Rough figures, taken from calculations and perturbed at random.

Going by approximate HSE06, the binding energy E_b (Fermi energy at the conduction band edge, energy cost of separating the pair) for the complex formed by Zr replacing Ga and Be replacing Ga in beta-Ga2O3 (C2/m) should be about 0.41 eV.
Note on interstitial N next to interstitial N in 4H-SiC (P63mc) (remark: N_i can rearrange into a lower defect): binding energy E_b (neutral pair from neutral constituents, energy cost of separating the pair) with approximate HSE06 is 2.25 eV.
The approximate r²SCAN data give the relative energy of the most stable configuration found at 4.31 Å separation (q = 0, closest pair set to zero) for F on O's site next to Y on Zr's site in monoclinic ZrO2 (P21/c) as -0.01 eV.
For a system consisting of S replacing O in monoclinic HfO2 (P21/c) (remark: S_O(+8) may not be converged; the host may rearrange around S_O(+6); S_O(+6) may not be converged), the approximate HSE06 (8+/6+) level relative to the valence band maximum is about 0.6 eV.
For the n-type Schottky barrier height for Rh on CdSe(0001) (remark: this method failed a lab check: a barrier's change between two contacts on one III–V crystal; this method failed a lab check: a barrier's change between two nitrides or other such compounds on Si or Ge), the approximate r²SCAN with HSE06 band edges value is 0.0 eV.
Approximate r²SCAN (Ansatz, relaxing) puts the mean segregation energy ΔE_seg per point defect for a Σ = 13 (134) molybdenum grain boundary with O inserted into interstice 1 at -2.3 eV.
In the case of the complex formed by interstitial H and Ca replacing Hf in baddeleyite-type HfO2 (remark: the host may rearrange around Ca_Hf(0)), the binding energy E_b (neutral pair from neutral constituents, energy cost of separating the pair) from approximate HSE06 is 5.0 eV.
The binding energy E_b (neutral pair from neutral constituents, energy cost of separating the pair) for In on Zn's site next to a vacancy of Zn in zinc-blende ZnSe (F-43m), according to approximate HSE06, is 2.3 eV.
The approximate r²SCAN number for the ΔE_m ([0 0 1] direction) of C diffusing interstitially in monoclinic HfO2 (charge state +4) is about 0.69 eV.
The (2+/1+) level relative to the valence band maximum for an O vacancy in hexagonal La2O3, according to approximate r²SCAN, is about 3.0 eV.
Approximate HSE06 | the complex formed by In replacing Ga and F replacing O in β-Ga2O3 (C2/m) | binding energy E_b (neutral pair from neutral constituents, energy cost of separating the pair) | 0.03 eV
Approximate HSE06 metastable (1-/2-) level's depth below the conduction band minimum for the complex formed by Ga replacing Sn and Ga replacing Sn in alpha-SnO: about 0.22 eV.
The short answer is that the approximate HSE06 binding energy E_b (neutral pair from neutral constituents, energy cost of separating the pair) for C on Si's site next to a vacancy of O in α-quartz SiO2 (P3221) (remark: C_Si–v_O(0) may not be converged; C_Si–v_O(0) has rearranged away from the named sites) is about 0.40 eV.
